These calculated values have been blurred a little, so none is exact

- theta-Al2O3, fluorine incorporated on the oxygen sublattice neighboring an aluminum vacancy: approximate HSE06 double acceptor level (-1/-2) above Ev 1.27 eV
- low quartz (SiO2), aluminum incorporated on the silicon sublattice neighboring a copper interstitial defect: approximate HSE06 (remark: the host may rearrange around Al_Si–Cu_i(-2)) transition level (0/-2) above Ev 7 eV
- Si, bismuth substitutional neighboring a nitrogen interstitial defect: approximate HSE06 binding energy Eb (> 0 is attractive) for (Bi_Si–N_i) (q = +2) formed from Bi_Si (q = +1) + N_i (q = +1) 0.32 eV
- monoclinic HfO2 (P21/c), S on O's site next to interstitial Cu: approximate HSE06 (remark: a level of S_O–Cu_i may be missing) binding energy Eb (> 0 is attractive) for (S_O–Cu_i) (q = -1) formed from S_O (q = 0) + Cu_i (q = -1) 0.94 eV
- monoclinic HfZrO4 (Pc), nitrogen incorporated on the oxygen sublattice neighboring titanium incorporated on the hafnium sublattice, chemically ordered alloy: approximate HSE06 (remark: the host may rearrange around N_O–Ti_Hf(+5); the host may rearrange around N_O(+5); N_O(+5) may not be converged) binding energy Eb (> 0 is attractive) for (N_O–Ti_Hf) (q = +5) formed from N_O (q = +5) + Ti_Hf (q = 0) 1.45 eV
- GaN, vacancy-mediated arsenic diffusion on the nitrogen sublattice, 1+ charge state: approximate r2SCAN ΔEm for 3D migration 4.19 eV
- GaAs, arsenic antisite on the gallium site neighboring indium incorporated on the gallium sublattice: approximate HSE06 double donor level (+2/+1) above Ev 1.2 eV
- rutile GeO2, fluorine incorporated on the oxygen sublattice neighboring a germanium vacancy: approximate HSE06 (remark: F_O–v_Ge can rearrange into a lower defect) triple acceptor level (-2/-3) above Ev 1.81 eV
- AlN, calcium incorporated on the aluminum sublattice neighboring germanium incorporated on the aluminum sublattice: approximate HSE06 transition level (0/-2) above Ev 5.02 eV
- monoclinic ZrO2 (P2_1/c), carbon incorporated on the oxygen sublattice neighboring chlorine incorporated on the oxygen sublattice: approximate HSE06 (remark: a level of C_O–Cl_O may be missing) transition level (+3/-1) above Ev 2.83 eV